Rough figures, taken from calculations and perturbed at random

m-hafnium oxide, tin–sulfur defect pair (Sn_Hf–S_O)
functional: approximate hybrid DFT (HSE06)
remark: a level of S_O–Sn_Hf may be missing
complex binding energy (S_O^× + Sn_Hf′′ → (S_O–Sn_Hf)′′, positive means attraction): 0.73 eV